# Estimates from a network trained on simulations for known or invented materials

KTaO$_{3}$/LaAl$_{0.75}$Y$_{0.25}$O$_{3}$ heterostructure grown on La$_{0.5}$Y$_{0.5}$Sc$_{0.5}$Lu$_{0.5}$O$_{3}$(001) by an ML model of a dielectric-dependent hybrid + SOC (remark: this method failed a lab check) -> conduction band lineup (LaAl$_{0.75}$Y$_{0.25}$O$_{3}$ measured from KTaO$_{3}$) 2.5 eV